Note: every value here is a machine-learned estimate of the named method's result; none was calculated or measured. Some random noise has been added.

The entry for the S–In complex (Sᵢ–In_Si) in silicon (Si) records the surrogate HSE06 Eb (positive = bound) for neutral defects as 0.51 eV.
Entry for an interface between PdGa and Si(110) containing a single S atom replacing Si (remark: an idealized interface): surrogate r2SCAN solute segregation energy (energy with the dopant at its preferred interface site less that with it in the semiconductor) = -2.3 eV.
Within surrogate r2SCAN, the segregation energy (dopant energy at the best interface site minus that inside the semiconductor) for the H interstitial at the interface of Ge(110) with an overlayer of Hf (remark: an idealized interface) comes to about -1.9 eV.
For In(101) bonded to NbB(010) (CrB structure) with F at 9.6 atoms per nm² in between (remark: this method has passed no lab check, and failed one on pairs that react), we find the surrogate r²SCAN+rVV10 work of separation (relaxed separated slabs minus the joined interface, per unit area, with the impurity on its preferred side) to be 1.00 J/m².
The relaxed work of separation that surrogate r²SCAN+rVV10 assigns to an overlayer of Ni(111) on ZrSiO4(101) (zircon structure) with N at 0.45 monolayer coverage at the buried interface (remark: this method failed a lab check: a work of adhesion's change between two substrates) is 1.0 J/m².
The surrogate r2SCAN result for the relaxed film-substrate work of separation of a film of Al(111) on HfO2(101) (tetragonal zirconia structure) with H at an areal density of 11.1 nm^-2 at the interface (remark: not checked against measurements) is 0.9 J/m².
Result for an extra Zr atom between lattice sites where Hf2La2O7 meets Si(001) (remark: an idealized interface; a learned potential made the glass), surrogate r2SCAN level, best-site segregation energy: -1.6 eV.
Surrogate r2SCAN predicts the bulk-to-interface transfer energy (dopant energy at the best interface site minus that in the semiconductor) for one Se atom in place of a host Si atom placed at the LaTe-on-SiGe(001) interface (remark: an idealized interface) to be about -1.4 eV.
In the surrogate HSE06 description of the complex formed when Pd at an interstitial site joins a vacancy with two Si on neighbouring lattice sites in α-Ge, the sequential binding energy (energy with which the preformed neutral cluster holds one further neutral interstitial) is 4.3 eV.
Note on a single vanadium interstitial in the interfacial region of Ta2Ni/Ge(001) (remark: an idealized interface): best-site segregation energy with surrogate r2SCAN is -3.30 eV.
In the surrogate HSE06 description of diamond-cubic germanium (Fd-3m) containing one Zr atom in an interstitial position attached to the vacancy-dopant cluster Zn3V, the incremental binding energy (separate cluster and interstitial minus the combined complex, all neutral) is about 2.1 eV.
Note that the surrogate r2SCAN interfacial segregation energy (energy at the preferred interface site, taking the semiconductor interior as zero) for the As-on-Si substitution in the interfacial region of YGa (relaxed from COD 2310244)/Si(111) (remark: an idealized interface) is -2.0 eV.
Next is W(110) bonded to CaF2(111) (fluorite structure) with 0.82 ML of Cl in between (remark: this method failed a lab check: a work of adhesion's change between two substrates), where surrogate r²SCAN+rVV10 puts the relaxed work of separation (cost per unit area of detaching the film, with the impurity on the more favourable face) at 0.4 J/m².
The entry for an overlayer of TiAl(101) on NiGe(111) (MnP structure) with 9.8 atoms/nm² of C at the buried interface (remark: not checked against measurements) records the surrogate r2SCAN interfacial work of separation (both surfaces relaxed, impurity retained by the one that binds it more strongly) as 1.70 J/m².
The surrogate r2SCAN functional places the interfacial segregation energy (energy at the preferred interface site, taking the semiconductor interior as zero) for the Hf5Si3 (Mn5Si3 type)/Ge(111) heterointerface hosting an extra Cl atom between lattice sites (remark: an idealized interface) at -3.75 eV.
Applied to F on P's site next to Ti on In's site in zinc-blende InP (F-43m), surrogate HSE06 gives the binding energy E_b (neutral pair from neutral constituents, positive = bound) as about 0.63 eV.
With exchange and correlation described by surrogate r²SCAN+rVV10, the interfacial work of separation for the W(110)-on-ZrO2(101) (tetragonal zirconia structure) interface carrying N at 0.90 monolayer coverage (remark: this method failed a lab check: a work of adhesion's change between two substrates) is 1.0 J/m².
